Formula, Space group, Theory, Result
CoMnV4O12, P4/nmm, ML-r2SCAN+U and HSE06, electronic permittivity 4.20
Ba2YInSe5, Cmc2_1, ML-r2SCAN and r2SCAN+rVV10, electronic permittivity 6.12
Na2NiS2, Cmc2_1, ML-HSE, electronic permittivity 4.92
CuNiGeS4, I-4, ML-r²SCAN, electronic permittivity 10.4
Sr2Fe3As2O2, I4/mmm, "ML-HSE06, on the structure from r2SCAN", electronic permittivity in HSE06 9.8
RbGdSO, Pbcn, ML-r2SCAN+rVV10 and PBEsol, electronic permittivity 4.45
Cs2PtH4, P4_2/mnm, ML-HSE, electronic permittivity 2.81
Cs2AgCl3, Pnma, ML-r²SCAN, electronic permittivity by r2SCAN 2.80
LiMgAs, P4/nmm, ML-r²SCAN, electronic permittivity by r2SCAN 7.37
La2ZrN2S2, I4/mmm, ML-HSE, electronic permittivity 7.71
ScInS3, Pnma, ML-r²SCAN, electronic permittivity by r2SCAN 6.04
Y3Sn5B2O3F25, Pbca, ML-r²SCAN, electronic permittivity by r2SCAN 2.43
SrGa2P2, R-3m, ML-r²SCAN, electronic permittivity by r2SCAN 11.0
BaSr3O4, Cmmm, ML-HSE, electronic permittivity 3.44
Ca2Sc2O5, P-1, ML-r²SCAN, electronic permittivity 3.81
Ca3WO6, P2_1/c, ML-r²SCAN, electronic permittivity by r2SCAN 4.03
Ba4Sc3GaO10, P-1, ML-r²SCAN, electronic permittivity 4.00
ZnB2O4, C2/c, ML-HSE, electronic permittivity 3.11
KCuIO6, Aem2, ML-HSE, electronic permittivity 3.53
BaGa2O4, P2_1, ML-HSE, electronic permittivity 3.07
Ba6LaIn2AuSe12, P-1, ML-r2SCAN and r2SCAN+rVV10, electronic permittivity 6.66
PbSc2(SeO3)4, P1, ML-r²SCAN, electronic permittivity by r2SCAN 3.68
CaSrMgSbAs, Cmc2_1, ML-r2SCAN and r2SCAN+rVV10, electronic permittivity 8.2
MgIn2SiN4, I-4, ML-r²SCAN, electronic permittivity 5.49
YMoN3, Ama2, ML-HSE, electronic permittivity 6.86
Hf(OH)2Br·2H2O, C2/c, ML-r2SCAN and r2SCAN+rVV10, electronic permittivity 2.95
Ag2USe2O10, C2/m, ML-r²SCAN, electronic permittivity 3.84
ordered Na0.5Li1.5O, P4/nmm, ML-r²SCAN, electronic permittivity 2.69
RbYP4O12, P2_1/c, ML-r²SCAN, electronic permittivity by r2SCAN 2.54
Na2Li2HN, Cmce, ML-r²SCAN, electronic permittivity by r2SCAN 3.97
Ba6CaGd2Se10, P-1, ML-r2SCAN and r2SCAN+rVV10, electronic permittivity 5.30
Ca5Al2As6, Pbam, ML-r²SCAN, electronic permittivity 9.5